Estimated by a model fitted to DFT

GaSb, native Sb interstitial complexed with substitutional P on the Ga site by estimated DFT-HSE06 -> pairing energy (energy released on pairing) for P_Ga⁰ + Sb_i⁺ -> (P_Ga–Sb_i)⁺ 1.24 eV
ordered Hf0.5Zr0.5O2 (space group No. 7), Mn at an interstitial site complexed with C at an interstitial site, ordered alloy by ML-predicted DFT-HSE06 -> pairing energy (energy released on pairing) for C_i⁴⁺ + Mn_i⁺ -> (C_i–Mn_i)⁵⁺ -0.02 eV
Si, native Si interstitial complexed with Ni at an interstitial site by ML-estimated DFT-HSE06 -> pairing energy (energy released on pairing) for EF at the CBM 0.84 eV
rutile GeO2, Cr at an interstitial site complexed with substitutional Si on the Ge site by estimated DFT-HSE06 -> pairing energy (energy released on pairing) for Si_Ge⁰ + Cr_i⁰ -> (Si_Ge–Cr_i)⁰ 0.21 eV
h-BN, substitutional Ga on the N site complexed with a B-on-N antisite by ML-DFT-HSE06 -> pairing energy (energy released on pairing) for B_N⁻ + Ga_N⁰ -> (B_N–Ga_N)⁻ 1.79 eV
rhombohedral AlLaO3 (space group No. 167), Ni at an interstitial site complexed with substitutional Mo on the Al site by ML-predicted DFT-HSE06 -> pairing energy (energy released on pairing) for Mo_Al⁻ + Ni_i⁰ + e⁻ -> (Mo_Al–Ni_i)²⁻ 0.78 eV
alpha-Al2O3 (space group No. 167), substitutional C on the O site complexed with substitutional Be on the Al site by ML-predicted DFT-HSE06 -> pairing energy (energy released on pairing) for neutral defects 2.75 eV
InGaZnO4 (space group P2/m), B on Ga's site next to Si on Zn's site, an ordered alloy by estimated DFT-HSE06 -> pairing energy (energy released on pairing) for neutral defects 0.28 eV
4H-CSi, substitutional Mg on the Si site complexed with substitutional B on the C site by ML-estimated DFT-HSE06 -> pairing energy (energy released on pairing) for B_C⁺ + Mg_Si⁺ -> (B_C–Mg_Si)²⁺ 1.53 eV
zircon-type O4SiZr, substitutional Y on the Zr site complexed with substitutional Ba on the Zr site by ML-DFT-HSE06 -> pairing energy (energy released on pairing) for EF at the VBM 0.17 eV
monoclinic ZrO2 (space group P21/c), B on Zr's site next to Cl on O's site by estimated DFT-HSE06 -> pairing energy (energy released on pairing) for B_Zr⁺ + Cl_O³⁺ -> (B_Zr–Cl_O)⁴⁺ 2.57 eV
Ge, single vacancy complexed with a Zn substitutional by ML-predicted DFT-HSE06 -> pairing energy (energy released on pairing) for Zn_Ge²⁻ + V_Ge⁰ -> (Zn_Ge–V_Ge)²⁻ 0.99 eV